Learned estimates of DFT results for real and hypothetical materials:

Q: What does ML-r2SCAN with HSE06 band edges give for O vacancy in DyGaO3 in P63cm (in the growth that favours it most) (remark: further charges may be stable)?
A: The defect formation energy E^f for a mid-gap Fermi level is 0.0 eV.

Q: What does ML-r2SCAN+rVV10 with HSE06 band edges give for a film of cubic Fe$_3$Si(111) on cubic MgTe$_2$(100) (remark: this method failed a lab check)?
A: The E$_c$ − E$_F$ at the interface is 1.1 eV.

Q: What does ML-r2SCAN with HSE06 band edges give for a VRh$_3$ contact on ZnO(10$\bar{1}$0) (remark: this method failed a lab check)?
A: The E$_c$ − E$_F$ at the interface is -0.1 eV.

Task: estimate the ML-r2SCAN on a learned potential's paths result for palladium vacancy migration in palladium monoselenide (PdSe) in P6$_3$/mmc, hexagonal (path: the easiest).
Answer: migration energy barrier 0.6 eV

Q: What does ML-r2SCAN give for AuNb$_4$C$_2$Sb in P$\bar{6}$m2, hexagonal?
A: The incompressibility is 190 GPa.

Task: estimate the ML-HSE06 result for Mo$_2$HoNaO$_8$ in P2$_1$/c, monoclinic (remark: 4f levels left out).
Answer: predicted E$_{gap}$ 4.9 eV

Task: estimate the ML-r2SCAN+rVV10 result for Sr–B–O–N glass (46.4 at.% Sr, 7.6 at.% B, 22.6 at.% O and 23.5 at.% N) (remark: a learned potential made the glass).
Answer: mass density (ρ) 4.1 g/cm^3

Q: What does ML-r2SCAN+rVV10 with HSE06 band edges give for tetragonal SnO$_2$(110) covered by cubic SrF$_2$(110)?
A: The valence-band edge of SrF$_2$ above that of SnO$_2$ is -2.0 eV.